Machine-learning estimates, not calculations

Calculations on the Sn-La pair ($\mathrm{Sn_{Hf}}$–$\mathrm{La_{Hf}}$) in hafnia (HfO$_2$) (space group #29) with ML-predicted HSE06 hybrid DFT yield a binding energy (positive if they attract) (La_Hf(0) + Sn_Hf(0) → La_Hf–Sn_Hf(0)) of 0.25 eV. Calculations on Cu on Zr's site next to Nb on Zr's site in monoclinic ZrO2 (space group P21/c) with ML-predicted HSE06 hybrid DFT yield a binding energy (positive if they attract) (Cu_Zr(0) + Nb_Zr(+1) → Cu_Zr–Nb_Zr(+1)) of 0.25 eV. With ML-estimated r2SCAN meta-GGA, we obtain for $\mathrm{P_{i}}$ migration in bixbyite yttria (-1 charge state) a migration barrier of 1.39 eV. Calculations on the Be-Hf pair ($\mathrm{Be_{i}}$–$\mathrm{Hf_{Al}}$) in theta-aluminum oxide with estimated HSE06 hybrid DFT yield a binding energy (positive if they attract) (Hf_Al(+1) + Be_i(+2) → Hf_Al–Be_i(+3)) of -1.02 eV. Calculations on $\mathrm{B_{i}}$ migration in cuprite copper(I) oxide (+3 charge state) with ML-estimated r2SCAN meta-GGA yield a migration barrier of 1.03 eV. With estimated HSE06 hybrid DFT, we obtain for the vacancy-Cl pair ($\mathrm{V_{Ga}}$–$\mathrm{Cl_{As}}$) in cubic gallium(III) arsenide a binding energy (positive if they attract) (Fermi level at the conduction band's bottom) of 2.02 eV. With surrogate HSE06 hybrid DFT, we obtain for the S-Ag pair ($\mathrm{S_{Si}}$–$\mathrm{Ag_{Si}}$) in silicon-I (remark: shallow levels aren't counted) a transition level above valence band (+1/0) of 0.41 eV. With ML-estimated HSE06 hybrid DFT, we obtain for the Na-Mn pair ($\mathrm{Na_{Zn}}$–$\mathrm{Mn_{Zn}}$) in wurtzite zinc(II) oxide a binding energy (positive if they attract) (Fermi level at mid-gap) of 0.37 eV. Calculations on diffusion of the $\mathrm{Ni_{C}}$-$\mathrm{V_{C}}$ complex in 4H-silicon carbide (neutral) with ML-estimated r2SCAN meta-GGA yield a migration barrier of 4.13 eV. Calculations on the Fe-F pair ($\mathrm{Fe_{i}}$–$\mathrm{F_{O}}$) in cubic scandia with ML-predicted HSE06 hybrid DFT (remark: shallow levels aren't counted) yield a transition level above valence band (+2/+1) of 3.63 eV. Calculations on the vacancy-Lu pair ($\mathrm{V_{Al}}$–$\mathrm{Lu_{Al}}$) in wurtzite aluminum nitride with ML-predicted HSE06 hybrid DFT yield a binding energy (positive if they attract) (Lu_Al(0) + v_Al(-2) → Lu_Al–v_Al(-2)) of 0.58 eV. Calculations on the Li-Sr pair ($\mathrm{Li_{i}}$–$\mathrm{Sr_{La}}$) in rhombohedral LAO (space group #167) with ML-estimated HSE06 hybrid DFT (remark: shallow levels aren't counted) yield a transition level above valence band (+1/0) of 0.1 eV.